At the ML-HSE06 + SOC level, In0.125Ga0.875As0.8125P0.1875/AlAs on In0.4375Ga0.5625P(001) (remark: this method failed a lab check) shows an electron barrier from the first layer into the second of 0.1 eV.
At the ML-HSE06 + SOC level, InₓAl₁₋ₓSb (x = 0.25)/In₀.₆₂₅Al₀.₃₇₅As₀.₈₇₅Sb₀.₁₂₅ on a (001) InAs₀.₈Sb₀.₂ substrate (remark: this method failed a lab check) shows an electron barrier from the first layer into the second of -1.1 eV.
At the ML-HSE06 + SOC level, In₀.₄₃₇₅Al₀.₃₇₅Ga₀.₁₈₇₅As/In₀.₁₈₇₅Al₀.₈₁₂₅As₀.₃₇₅Sb₀.₆₂₅ on a (110) GaSb substrate (remark: this method failed a lab check) shows an electron barrier from the first layer into the second of 1.1 eV.
According to ML-HSE06 + SOC, GaAs/InAs₁₋ₓPₓ (x = 0.0625) on a (110) In₀.₁₂₅Al₀.₈₇₅P substrate (remark: this method failed a lab check) has an electron barrier from the first layer into the second of -0.8 eV.
According to ML-HSE06 + SOC, ZnₓCd₁₋ₓSe (x = 0.5625)/In₀.₃₁₂₅Al₀.₆₈₇₅As₀.₉₃₇₅Sb₀.₀₆₂₅ on a (110) InP substrate (remark: this method failed a lab check) has an electron barrier from the first layer into the second of 0.5 eV.
At the ML-HSE06 + SOC level, In0.9375Ga0.0625P/AlAs0.625Sb0.375 on InP(110) (remark: this method failed a lab check) shows an electron barrier from the first layer into the second of 0.6 eV.
At the ML-HSE06 + SOC level, In0.5Ga0.5P/In0.3125Al0.6875P on InP(001) (remark: this method failed a lab check) shows an electron barrier from the first layer into the second of 0.0 eV.
According to ML-HSE06 + SOC, In₀.₂₅Ga₀.₇₅As₀.₇₅Sb₀.₂₅/MgSe₁₋ₓTeₓ (x = 0.0625) on a (001) InP substrate (remark: this method failed a lab check) has an electron barrier from the first layer into the second of 0.8 eV.
According to ML-HSE06 + SOC, AlAs₁₋ₓPₓ (x = 0.75)/In₀.₆₈₇₅Ga₀.₃₁₂₅As₀.₁₈₇₅P₀.₈₁₂₅ on a (001) AlAs substrate (remark: this method failed a lab check) has an electron barrier from the first layer into the second of 0.1 eV.
At the ML-HSE06 + SOC level, Al₀.₁₈₇₅Ga₀.₈₁₂₅As₀.₇₅P₀.₂₅/Al₀.₁₈₇₅Ga₀.₈₁₂₅As₀.₁₂₅Sb₀.₈₇₅ on a (001) In₀.₅Al₀.₅As substrate (remark: this method failed a lab check) shows an electron barrier from the first layer into the second of 0.4 eV.
According to ML-HSE06 + SOC, In0.0625Al0.5Ga0.4375Sb/MgSe0.6875Te0.3125 on AlP0.1875Sb0.8125(001) (remark: this method failed a lab check) has an electron barrier from the first layer into the second of -0.1 eV.
According to ML-HSE06 + SOC, GaAs₁₋ₓPₓ (x = 0.5)/Ge₁₋ₓSnₓ (x = 0.125) on a (001) Al₀.₁₈₇₅Ga₀.₈₁₂₅P substrate (remark: this method failed a lab check) has an electron barrier from the first layer into the second of -0.5 eV.
According to ML-HSE06 + SOC, AlAs₁₋ₓSbₓ (x = 0.1875)/InₓGa₁₋ₓAs (x = 0.3125) on a (001) GaAs substrate (remark: this method failed a lab check) has an electron barrier from the first layer into the second of -0.3 eV.
According to ML-HSE06 + SOC, InₓGa₁₋ₓAs (x = 0.8125)/In₀.₂₅Al₀.₇₅As₀.₅₆₂₅Sb₀.₄₃₇₅ on a (001) GaSb substrate (remark: this method failed a lab check) has an electron barrier from the first layer into the second of 1.1 eV.
According to ML-HSE06 + SOC, AlAs₁₋ₓSbₓ (x = 0.5625)/InₓGa₁₋ₓAs (x = 0.3125) on a (001) InP₀.₇₅Sb₀.₂₅ substrate (remark: this method failed a lab check) has an electron barrier from the first layer into the second of -1.0 eV.
At the ML-HSE06 + SOC level, In0.125Ga0.875As0.625Sb0.375/AlAs0.5Sb0.5 on InP(001) (remark: this method failed a lab check) shows an electron barrier from the first layer into the second of 0.5 eV.
At the ML-HSE06 + SOC level, InₓAl₁₋ₓSb (x = 0.8125)/CdTe on a (110) InSb substrate (remark: this method failed a lab check) shows an electron barrier from the first layer into the second of 0.3 eV.
According to ML-HSE06 + SOC, GaSb/In0.0625Al0.9375As on GaSb(110) (remark: this method failed a lab check) has an electron barrier from the first layer into the second of -0.2 eV.
According to ML-HSE06 + SOC, ZnO/In₀.₁₂₅Al₀.₆₂₅Ga₀.₂₅N on a (0001) Al₀.₅Ga₀.₅N substrate (remark: this method failed a lab check) has an electron barrier from the first layer into the second of 0.7 eV.
According to ML-HSE06 + SOC, Si₁₋ₓGeₓ (x = 0.3125)/Si₁₋ₓGeₓ (x = 0.125) on a (001) Si₀.₂₅Ge₀.₇₅ substrate (remark: this method failed a lab check) has an electron barrier from the first layer into the second of -0.2 eV.
According to ML-HSE06 + SOC, In0.1875Ga0.8125As0.3125Sb0.6875/HgSe on Ge(110) (remark: this method failed a lab check) has an electron barrier from the first layer into the second of -0.9 eV.
According to ML-HSE06 + SOC, HgₓMg₁₋ₓSe (x = 0.3125)/In₀.₃₁₂₅Al₀.₆₈₇₅As₀.₂₅Sb₀.₇₅ on a (001) In₀.₈₇₅Al₀.₁₂₅As substrate (remark: this method failed a lab check) has an electron barrier from the first layer into the second of 0.9 eV.
According to ML-HSE06 + SOC, InAs₁₋ₓSbₓ (x = 0.25)/ZnₓMg₁₋ₓTe (x = 0.3125) on a (001) ZnTe substrate (remark: this method failed a lab check) has an electron barrier from the first layer into the second of 1.6 eV.
According to ML-HSE06 + SOC, GaAs₁₋ₓSbₓ (x = 0.875)/In₀.₄₃₇₅Al₀.₁₈₇₅Ga₀.₃₇₅As₀.₃₇₅P₀.₆₂₅ on a (110) In₀.₈₁₂₅Ga₀.₁₈₇₅As₀.₃₁₂₅P₀.₆₈₇₅ substrate (remark: this method failed a lab check) has an electron barrier from the first layer into the second of -0.3 eV.
At the ML-HSE06 + SOC level, GaAs0.6875Sb0.3125/In0.5Al0.375Ga0.125As on InP(001) (remark: this method failed a lab check) shows an electron barrier from the first layer into the second of 0.0 eV.
At the ML-HSE06 + SOC level, GaSb/InSb on In0.375Al0.625Sb(001) (remark: this method failed a lab check) shows an electron barrier from the first layer into the second of 0.0 eV.
According to ML-HSE06 + SOC, InₓAl₁₋ₓAs (x = 0.4375)/In₀.₁₈₇₅Al₀.₈₁₂₅As₀.₄₃₇₅Sb₀.₅₆₂₅ on a (001) GaAs₀.₉₃₇₅P₀.₀₆₂₅ substrate (remark: this method failed a lab check) has an electron barrier from the first layer into the second of -0.1 eV.
At the ML-HSE06 + SOC level, InP/InₓAl₁₋ₓAs (x = 0.625) on a (001) ZnSe₀.₅₆₂₅Te₀.₄₃₇₅ substrate (remark: this method failed a lab check) shows an electron barrier from the first layer into the second of 0.1 eV.
According to ML-HSE06 + SOC, InₓGa₁₋ₓAs (x = 0.625)/ZnₓMg₁₋ₓSe (x = 0.1875) on a (110) InP substrate (remark: this method failed a lab check) has an electron barrier from the first layer into the second of 0.9 eV.
At the ML-HSE06 + SOC level, InₓAl₁₋ₓP (x = 0.8125)/Al₀.₆₈₇₅Ga₀.₃₁₂₅As₀.₆₈₇₅Sb₀.₃₁₂₅ on a (001) InP substrate (remark: this method failed a lab check) shows an electron barrier from the first layer into the second of 0.4 eV.
According to ML-HSE06 + SOC, Ge/Si₁₋ₓGeₓ (x = 0.96875) on a (110) InP substrate (remark: this method failed a lab check) has an electron barrier from the first layer into the second of 0.0 eV.
According to ML-HSE06 + SOC, Si0.375Ge0.625/Si0.28125Ge0.71875 on Si0.25Ge0.75(001) (remark: this method failed a lab check) has an electron barrier from the first layer into the second of 0.1 eV.